Machine-learning estimates, not calculations

| Compound | Theory | Remark | Work of separation [J/m²] |
|---|---|---|---|
| Co(0001) on TaN-ended TaN(11−21) (ε-TaN structure) | ML-predicted r²SCAN+rVV10 | this method has passed no lab check, and failed one on pairs that react | 3.49 |
| orthorhombic V3B4 (001)/orthorhombic CaSO4 (010) stack | ML-predicted r²SCAN+rVV10 | this method failed a lab check: work of separation | 1.04 |
| Im-3m Li(100) on P63/mmc Re(10-11) | ML-predicted r²SCAN+rVV10 | - | 2.61 |
| tetragonal MnGa (001)/cubic SnF3 (100) stack | ML-predicted r²SCAN+rVV10 | this method failed a lab check: work of separation | 1.66 |
| rhombohedral Ti8C5 (01-15)/tetragonal In (110) stack | ML-predicted r²SCAN+rVV10 | - | 2.64 |
| cubic ScAs (100)/tetragonal LaCuOSe (101) stack | ML-predicted r²SCAN+rVV10 | this method failed a lab check: work of separation | 1.29 |
| hexagonal PtSb (10-11)/cubic MgTe2 (110) stack | ML-predicted r²SCAN+rVV10 | this method failed a lab check: work of separation | 1.15 |
| cubic V (110)/hexagonal Ru (10-11) stack | ML-predicted r²SCAN+rVV10 | - | 6.08 |
| cubic Si (100)/rhombohedral LaAlO3 (01-12) stack | ML-predicted r²SCAN+rVV10 | - | 2.5 |
| orthorhombic Nb2B3 (010)/cubic Mo (100) stack | ML-predicted r²SCAN+rVV10 | - | 6.88 |
| hexagonal ThIr5 (0001)/cubic CoSi (111) stack | ML-predicted r²SCAN+rVV10 | - | 4.71 |
| cubic Mo3Ga (111)/hexagonal Zr2InN (0001) stack | ML-predicted r²SCAN+rVV10 | - | 3.93 |